ML estimates (not first-principles results).

amorphous Ga43Al31W21Sn5 oxide
functional: ML-DFT-r2SCAN
remark: a learned potential made the glass
static dielectric constant: 9.8

Ge21As16Se12S51 glass (at.%)
functional: ML-DFT-HSE06
remark: a learned potential made the glass
predicted gap without tail states: 2.77 eV

Ge42Si30Se28 glass (at.%)
functional: ML-r2SCAN+rVV10
remark: a learned potential made the glass
formation energy: -0.01 eV/atom

Hf4CuAu3 (Pmm2), (212) surface
functional: ML-DFT-r2SCAN
work function: 4.12 eV

Ca2Pd3Al (R-3m)
functional: ML-DFT-r2SCAN
bulk modulus: 92 GPa

(114)-oriented Li3IrPd4Cd4In4 surface (#123)
functional: ML-r2SCAN+rVV10
work function: 4.20 eV

CaSc2S4 (#66), S-on-Sc antisite defect, defect formation energy minimized over growth conditions
functional: ML-r2SCAN with HSE06 band edges
remark: further charges may be stable
formation energy with Fermi level in mid gap: 1.89 eV

Ge14Sb13Te25Se48 glass (at.%)
functional: ML-DFT-HSE06
remark: a learned potential made the glass
predicted gap without tail states: 1.78 eV

bilayer AuBr
functional: ML-r2SCAN+rVV10
remark: this method failed a lab check
work of separation: 0.255 J/m²

Tc3W13 (#38)
functional: ML-DFT-r2SCAN
plasma frequency: 6.45 eV

La5AlS4 (#40)
functional: ML-DFT-PBEsol
shear modulus: 36.4 GPa

Fm-3m KF(100) on P63/mmc WSe2(0001)
functional: ML-r2SCAN+rVV10
remark: this method failed a lab check
work of separation: 0.24 J/m²

HoCoGa5 (#123)
functional: ML-DFT-r2SCAN
plasma frequency: 4.89 eV

Li2MnWO6 (R3)
functional: ML-DFT-HSE06
remark: without LO-TO splitting
highest zone-center phonon: 881 cm⁻¹

wurtzite-stannite copper zinc silicon sulfide, substitutional Pd impurity at the Cu site
functional: ML-DFT-HSE06
remark: further charges may be stable
transition level above valence band (+1/0): 0.48 eV

interface of MgSSe (Se fraction 0.5) with ZnSe, (001) orientation, at the in-plane lattice constant of InAs0.6875P0.3125
functional: ML-HSE06 + SOC
remark: this method failed a lab check
hole barrier from the first layer into the second: -1.16 eV

Fe27Si15P58 glass (at.%, ρ = 1.751 g/cm³)
functional: ML-r2SCAN+rVV10
remark: a learned potential made the glass
Young's modulus: 91 GPa

a-HfO2–crystalline W3Zr interface
functional: ML-DFT-r2SCAN
remark: a learned potential made the glass; this method failed a lab check
effective work function: 3.72 eV

amorphous Ga31S49Se20
functional: ML-r2SCAN+rVV10
remark: a learned potential made the glass
density: 3.50 g/cm³

HoZn2VO6 (#2)
functional: ML-DFT-r2SCAN
electronic permittivity by r2SCAN: 4.19

Mg2InB3O8 (#8)
functional: ML-DFT-r2SCAN
bulk modulus: 149 GPa

BiZr2O4 (#227)
functional: ML-r2SCAN+U
formation energy: -2.81 eV per atom

LiHfZrIr2CuSn2 (#160)
functional: ML-r2SCAN+rVV10
shear modulus: 48.3 GPa

Cd3ZnTe4 (P-4)
functional: ML-DFT-r2SCAN
shear modulus: 16.3 GPa